Calculated results with some random noise added

Q: What does approximate HSE06 hybrid DFT give for the vacancy–nitrogen complex (V_O–N_O) in monoclinic ordered Hf₀.₅Zr₀.₅O₂ (Pc, #7) (an ordered alloy) (remark: N_O–v_O(+5) may not be converged; a level of N_O–v_O may be missing)?
A: The transition level above valence band (+5/+3) is 0.87 eV.

Q: What does approximate HSE06 hybrid DFT give for the tantalum–carbon complex (Ta_Hf–C_O) in monoclinic HfO₂ (P2₁/c, #14) (remark: C_O–Ta_Hf(+7) may not be converged; the host may rearrange around C_O(+6); C_O(+6) may not be converged)?
A: The binding energy (positive if they attract) (C_O(+6) + Ta_Hf(+1) → C_O–Ta_Hf(+7)) is -1.74 eV.